ML estimates (not simulated directly):

compound	symmetry	case	theory	remark	result
Ga(010) coating on ZnO(11−20)	-	-	ML-r²SCAN+rVV10 with HSE06 band edges	-	φ_Bn -0.11 eV
ZnFeSn3Ge3O8	P1	-	ML-HSE06	-	optical dielectric constant 5.34
LiPa3O8	Immm	-	ML-r²SCAN+rVV10	-	heat of formation -3.72 eV/atom
Bi2W2O9	P21/c	-	ML-HSE06	-	optical dielectric constant 5.20
InAs1−xPx (x = 0.75)–AlxGa1−xAs (x = 0.125) heterointerface, coherently strained to (110)-oriented AlAs0.6875Sb0.3125	-	-	ML-HSE06 + SOC	this method failed a lab check	hole barrier from the first layer into the second layer -0.21 eV
Er2Cu11Au11	Fd-3m	-	ML-r²SCAN, quasi-harmonic to first order	-	average linear CTE at 300 K (r2SCAN) 16.1 ppm/K
YGa2C2	P-3m1	(01-13) surface	ML-r2SCAN	-	work function 3.47 eV
CaSc2Ge2	P21/c	-	ML-r2SCAN	-	estimated band-gap energy 0.00 eV
Fe5IrSi2	R3m	-	ML-r2SCAN	-	ρ(300 K) 29.0 μΩ-cm
melt-quenched amorphous Al18.1Zr11.3P4.7Sr2.2O63.7	-	-	ML-r²SCAN+rVV10	a learned potential made the glass	modulus of elasticity 114 GPa
tetragonal NbP(001) on cubic Co(100)	-	-	ML-r²SCAN+rVV10	this method failed a lab check	work of separation 4.39 J/m^2
Rh5B2P	I4/mcm	(001) slab	ML-r2SCAN	-	work function 4.97 eV